Estimates for ideal, clean interfaces

We ran estimated r2SCAN+rVV10 on I4/mcm Nb5Ge3(110) on Pnma Co2Si(100) and found that its work of separation is 4.97 J m⁻².
We ran estimated r2SCAN+rVV10 on BAs(110)/Cs2PtCl6(110) and found that its work of separation is 0.34 J m⁻².
When ZnIn2Se4(100)/AlP(110) is calculated with estimated r2SCAN+rVV10, the work of separation is 0.69 J m⁻².
We ran estimated r2SCAN+rVV10 on Ni(111)/FeRh(100) and found that its work of separation is 4.88 J m⁻².
When P63/mcm Zr5Si3(0001) on P-3m1 BaMg2Sb2(0001) is calculated with estimated r2SCAN+rVV10 (remark: this method failed a lab check: work of separation), the work of separation is 2.4 J m⁻².
When the Zr(0001)/MgF2(100) interface is calculated with estimated r2SCAN+rVV10 (remark: this method failed a lab check: a work of adhesion's change between two substrates), the work of separation is 0.86 J m⁻².
When Fm-3m Li3Sb(110) on Cmce KO(010) is calculated with estimated r2SCAN+rVV10, the work of separation is 0.52 J m⁻².
We ran estimated r2SCAN+rVV10 on Ru7B3(0001)/hexagonal La(0001) and found that its work of separation is 4.32 J m⁻².
When BaMoO4(001)/LaOF(100) is calculated with estimated r2SCAN+rVV10, the work of separation is 0.58 J m⁻².
We ran estimated r2SCAN+rVV10 on Fd-3m Ge(100) on I-4 ZnGa2Se4(001) and found that its work of separation is 1.55 J m⁻².
We ran estimated r2SCAN+rVV10 on NiSi2(110)/InTe(110) and found that its work of separation is 0.94 J m⁻².
When Mg(10-10)/CuAl2(110) is calculated with estimated r2SCAN+rVV10, the work of separation is 1.72 J m⁻².
When Im-3m W(100) on Fm-3m ErAs(100) is calculated with estimated r2SCAN+rVV10, the work of separation is 2.73 J m⁻².
We ran estimated r2SCAN+rVV10 on VTc(111)/Mo(110) and found that its work of separation is 4.95 J m⁻².
When the Pb(111)/TiN(001) interface is calculated with estimated r2SCAN+rVV10 (remark: this method has passed no lab check, and failed one on pairs that react), the work of separation is 0.89 J m⁻².
We ran estimated r2SCAN+rVV10 on Hf3Al3C5(0001)/Tl(10-11) and found that its work of separation is 1.63 J m⁻².